# Neural-network predictions for possibly hypothetical materials (not calculations)

With ML-r²SCAN+U, we obtain for Bi2CuPdO6 (space group P21/c) a formation enthalpy with spin-orbit coupling of -0.88 eV/atom.
With ML-r2SCAN, we obtain for KBiF4 (space group I41/a) a formation enthalpy with spin-orbit coupling of -2.74 eV/atom.
Calculations on Ta4Au2BN (space group P-3m1) with ML-r2SCAN yield a formation enthalpy with spin-orbit coupling of -0.57 eV/atom.
With ML-r²SCAN+rVV10, we obtain for K2ScBiS4 (space group R-3m) a formation enthalpy with spin-orbit coupling of -1.43 eV/atom.
With ML-r2SCAN, we obtain for Ba3YbIr2O9 (space group P-3m1) a formation enthalpy with spin-orbit coupling of -2.34 eV/atom.
Calculations on NbAg5Te5W2S4 (space group P1) with ML-r²SCAN+rVV10 yield a formation enthalpy with spin-orbit coupling of -0.30 eV/atom.
Calculations on Ba3Na2Sn3Te2SeS7 (space group P-1) with ML-r²SCAN+rVV10 yield a formation enthalpy with spin-orbit coupling of -1.30 eV/atom.
Calculations on Na23Nb8O32 (space group P1) with ML-r2SCAN yield a formation enthalpy with spin-orbit coupling of -2.37 eV/atom.